Values estimated by a neural network for possibly hypothetical materials (not calculations):

## amorphous lanthanum zirconium oxynitride (Zr/(La+Zr) = 0.31, N/(N+O) = 0.1)
ML-r2SCAN with HSE06's shift results
remark: a learned potential made the glass; this method failed a lab check
predicted Tauc-plot optical bandgap: 3.76 eV

## a-Hf0.8Mg0.16Sc0.04O1.82
ML-r2SCAN+rVV10 results
remark: a learned potential made the glass
tensile modulus: 148 GPa

## triclinic TaCrNiO5 (#2)
ML-r2SCAN+U results
ΔH_f: -2.43 eV/atom

## junction between InxGa1−xAs (x = 0.4375) and In0.6875Al0.125Ga0.1875As0.5P0.5, pseudomorphic on GaAs(001)
ML-HSE06 with spin–orbit coupling results
remark: this method failed a lab check
band offset CBM(In0.6875Al0.125Ga0.1875As0.5P0.5) − CBM(In0.4375Ga0.5625As): 0.21 eV

## trigonal Al6Pd3Co(11-20) (#156)
ML-r2SCAN+rVV10 results
E_vac − E_F: 4.76 eV

## monoclinic Re2Rb4O9 (#15)
ML-r²SCAN results
remark: without LO-TO splitting
highest-frequency Γ mode without LO–TO splitting: 932 1/cm

## tetragonal AgPTe2 (#122)
ML-r2SCAN+rVV10 results
average linear thermal expansion coefficient at 300 K: 11.2 ×10⁻⁶ K⁻¹

## triclinic AgY2LaSe3S (#2), neutral silver monovacancy (V_Ag), Ag-rich growth conditions
ML-r2SCAN+rVV10 results
defect formation energy: -0.04 eV